# Values estimated by a neural network

With ML-r2SCAN+rVV10, we obtain for amorphous Sn27Si39Se34 (remark: a learned potential made the glass) a density (d) of 4.36 g/cm³.
With ML-r2SCAN+rVV10, we obtain for amorphous Sb55Si4Te26S15 (remark: a learned potential made the glass) a density (d) of 5.43 g/cm³.
With ML-r2SCAN+rVV10, we obtain for amorphous Si0.44La0.41Ta0.15O0.877N0.662 (remark: a learned potential made the glass) a density (d) of 5.58 g/cm³.
Calculations on amorphous Sb11Se76S13 with ML-r2SCAN+rVV10 (remark: a learned potential made the glass) yield a density (d) of 4.23 g/cm³.
With ML-r2SCAN+rVV10, we obtain for amorphous As40Al26Te12Se22 (remark: a learned potential made the glass) a density (d) of 4.42 g/cm³.
With ML-r2SCAN+rVV10, we obtain for amorphous Si0.84B0.11Ta0.05O1.689N0.188 (remark: a learned potential made the glass) a density (d) of 2.55 g/cm³.
Calculations on amorphous Nb79B21 with ML-r²SCAN (remark: a learned potential made the glass) yield a density (d) of 7.81 g/cm³.
Calculations on amorphous Fe60Si40 oxide with ML-r2SCAN+rVV10 (remark: a learned potential made the glass) yield a density (d) of 3.60 g/cm³.